Values estimated by a neural network for materials that may not exist.

Formula & Space group & Theory & Product of resistivity and electron mean free path along the most favourable axis [×10⁻¹⁶ Ω m²] \\
\hline
GeMo2Te5 & I4/mmm & ML-r2SCAN meta-GGA & 30 \\
Ba₆AuN₂ & No. 12 & ML-r²SCAN+rVV10 & 49 \\
Sc₆AlAs₂ & No. 189 & ML-r2SCAN meta-GGA & 23 \\
HfCuAg & No. 187 & ML-r2SCAN meta-GGA & 8 \\